ML-DFT-r2SCAN gives a single V ↔ Cr site swap in V5Cr4Ga (P4/mmm) (charge: 0) a defect formation energy E_form of a closely spaced antisite pair of -0.04 eV. ML-DFT-r2SCAN gives a crystalline Ru3Zr gate on a-Al2O3, with 4.5 interfacial O atoms per nm² (remark: a learned potential made the glass; this method failed a lab check) a metal gate effective work function of 4.51 eV.